# Approximate values from a learned model for known or invented materials

We ran ML-r2SCAN on Mg2Zn4Fe3Pt4 in P63/mmc and found that its P-wave velocity VP is 4.27 km/s.
We ran ML-r2SCAN on ZrGa2Ni6Pd2 in Aem2 and found that its reflectivity at 450 nm is 53.9 %.
We ran ML-r2SCAN on Na2TlSbP3 in P21/c and found that its vibrational contribution to the free energy at 1000 K is -432 meV/atom.
We ran ML-HSE06 on Fe2O2(SeO3) in P21/c and found that its normal-incidence reflectivity from ε∞ is 0.129.
We ran ML-r2SCAN+U on Mg3V4CuBi4O20 in P4mm and found that its atomic volume is 13.1 Å³/atom.
We ran ML-r2SCAN+rVV10 on Na2B2GeSe6 in Cc and found that its Poisson's coefficient ν is 0.305.
When ScRuZn4 in F-43m is calculated with ML-r2SCAN, the solar absorptance of an opaque sample is 48.0 %.
We ran ML-r2SCAN on Gd2Mo3O12 in Fddd and found that its Young's modulus is 79 GPa.
When Mg4PdRu12Rh3 in P21/m is calculated with ML-r2SCAN, the reflectivity at 550 nm is 69.6 %.
When the TaMoN/Si(001) contact is calculated with ML-r2SCAN with HSE06 band edges (remark: this method failed a lab check), the p-type Schottky barrier is 0.60 eV.
We ran ML-r2SCAN on Co69Hf19Ni6Al6 amorphous alloy (remark: a learned potential made the glass) and found that its mean coordination number ⟨r⟩ is 12.4.
We ran ML-r2SCAN+rVV10 on C26H22As2Br6Se4 in P-1 and found that its hole DOS effective mass is 4.9 m0.
When YGaAs2 in Pmma is calculated with ML-r2SCAN, the cohesive energy per atom is 4.08 eV/atom.
We ran ML-r2SCAN+rVV10 on Li2B4HC2N3 in P21/c (for T = 300 K) and found that its Wigner coherence term as a percentage of total κL is 4.5.
When BaAuO2 in P4/mmm is calculated with ML-r2SCAN, the ε2^inter(0.75 eV) is 0.425.
We ran ML-r2SCAN with HSE06 band edges on the ZrNi/3C-SiC(110) contact (remark: this method failed a lab check) and found that its p-type Schottky barrier is 1.68 eV.